Surrogate-model predictions

Crystal  Symmetry  System  Theory  Remark  Result
4H-SiC  -  As on C's site next to As on C's site  estimated HSE06  shallow levels aren't counted  thermodynamic charge transition level (+2/0) from the valence band 3.04 eV
HfSiO4  I41/amd  single Cl atom replacing O adjacent to the Be_i defect  ML-predicted HSE06  -  binding energy of the +3 complex -0.59 eV
wurtzite BeO  -  complex of zirconium in place of one beryllium atom and a hydrogen interstitial  ML-HSE06  shallow levels aren't counted  transition level for +3/+1 relative to the VBM 3.05 eV
wurtzite AlN  -  first-neighbour pair formed by one C atom in an interstitial position and P substituting for Al  ML-HSE06  -  binding energy with pair and constituents neutral 4.38 eV
diamond  -  S in place of one C atom next to an extra, interstitial Cr atom  ML-estimated HSE06  -  binding energy (positive if they attract) (S_C(-1) + Cr_i(-1) → S_C–Cr_i(-2)) 3.27 eV
m-ZrO2  -  nearest-neighbour configuration of the Cu_i defect and Sc substituting for Zr  estimated HSE06  shallow levels aren't counted  +2/+1 level, VBM-referenced 0.68 eV
tetragonal SrTiO3  I4/mcm  1NN complex of a single B atom replacing Ti with Zr on the Sr sublattice  ML-estimated HSE06  -  binding energy with the Fermi level at mid-gap 0.24 eV
zinc-blende GaAs  F-43m  single Al atom replacing Ga as a nearest neighbour of Si on the Ga sublattice  estimated HSE06  -  binding energy associated with Al_Ga(0) + Si_Ga(+1) → Al_Ga–Si_Ga(+1) -0.02 eV